Estimates for ideal, clean interfaces

With ML-predicted r²SCAN+rVV10, we obtain for Pm-3m TmMg (100)/Amm2 KNbO3 (100) (remark: this method failed a lab check: work of separation) a work of separation of 1.53 J/m².